## monoclinic LiAlTa₂Nb₂O₁₂ (C2/m)
ML-HSE results
predicted band gap: 4.50 eV

## In3SbSe3 (Pnma)
ML-HSE results
predicted band gap: 1.18 eV

## rhombohedral NaTi₂TaC₂O₂ (R-3m)
ML-HSE results
predicted band gap: 0.00 eV

## Sc4BS3 (I4/mmm)
ML-GW (G0W0 from HSE06) results
predicted band gap: 0.17 eV

## triclinic Sr₂CaMn₁₈Te₉P₁₀ (P1)
ML-HSE results
predicted band gap: 0.46 eV

## trigonal ScNbGeO₆ (P-31c)
ML-HSE results
predicted band gap: 4.36 eV

## ScHf3N4 (P63/mmc)
ML-HSE results
predicted band gap: 0.00 eV

## AgSn2Te4 (R-3m)
ML-HSE results
predicted band gap: 0.00 eV

## orthorhombic Ba₂NiTeO₆ (Amm2)
ML-HSE results
predicted band gap: 3.69 eV

## BiSnO2Br (I4mm)
ML-HSE results
predicted band gap: 2.01 eV

## MgSr3(CO3)4 (R-3)
ML-HSE results
predicted band gap: 6.85 eV

## NaMgAs (F-43m)
ML-HSE results
predicted band gap: 1.76 eV

## orthorhombic ordered InGe₂As₀.₇₅P₀.₂₅ (Cmcm)
ML-G0W0 with spin-orbit coupling results
predicted band gap: 0.46 eV

## triclinic C₂₀H₂₆BrNO₂ (P1)
ML-HSE results
predicted band gap: 4.72 eV

## triclinic C₁₇H₁₃NO₅ (P-1)
ML-HSE results
predicted band gap: 3.00 eV

## triclinic Se₃S (P-1)
ML-DD-r2SCANH results
predicted band gap: 2.12 eV

## cubic ordered HgS₀.₇₅Se₀.₂₅ (P-43m)
ML-HSE results
predicted band gap: 0.17 eV

## monoclinic TlNpPO₆ (C2)
ML-HSE results
predicted band gap: 3.37 eV

## monoclinic Bi₈Mg₄Al₄ZnTe₁₅ (Cm)
ML-HSEsol results
predicted band gap: 0.72 eV

## triclinic magnesium tin selenide MgSnSe₄ (P-1)
ML-HSE results
predicted band gap: 1.11 eV

## monoclinic strontium silver magnesium oxide Sr₉Ag₂Mg₄O₁₄ (C2/m)
ML-DD-r2SCANH with spin-orbit coupling results
predicted band gap: 4.63 eV

## Sr3In2Si3O12 (Ia-3d)
ML-G0W0 with spin-orbit coupling results
predicted band gap: 6.28 eV

## CdNO3F (P21/c)
ML-DD-r2SCANH with spin-orbit coupling results
predicted band gap: 7.73 eV

## monoclinic AgAuScPtO₄ (P2₁/m)
ML-HSE results
predicted band gap: 0.90 eV